hexagonal Mg6GaGe2 [P-62m] by ML-r²SCAN → shear modulus G 32.8 GPa
Sc3Ge2 [P63mc] by ML-GGA-PBEsol → shear modulus G 53 GPa
LiFeSi [P21/m] by ML-r²SCAN → shear modulus G 46.4 GPa
CaZn9Pd3 [C2/m] by ML-r²SCAN → shear modulus G 34.5 GPa